The numbers that follow are not calculations or measurements: all are machine-learned estimates of what the specified method would give. Some random noise has been added.

If you need the E<sub>b</sub> (neutral defects, > 0 is attractive) for the Zn<sub>i</sub>-Se<sub>S</sub> associate in 2H-MoS<sub>2</sub> (#194), surrogate HSE06 gives 0.34 eV.
With the surrogate HSE06 functional, the binding energy for neutral defects (isolated defects minus complex) for the Sb-Co pair (Sb$_{O}$–Co$_{i}$) in InGaZnO$_{4}$ (indium gallium zinc oxide) (P2/m, #10, ordered alloy phase) works out to about 1.35 eV.
Going by surrogate HSE06, the pair binding energy (isolated defects minus complex) for neutral pair from neutral constituents for a defect pair of bromine at the arsenic position and calcium at the boron position in zincblende BAs should be about 3.19 eV.
If surrogate HSE06 is used for a complex of Mo at the Be position and Br at the O position in wurtzite BeO, the resulting E_b for neutral pair from neutral constituents (positive if bound) is 0.2 eV.
